Output of a DFT surrogate for possibly hypothetical materials.

- Cr₂Ti₅O₁₃ (No. 2): ML-r²SCAN+U valence-band hole effective mass 13.7 m_0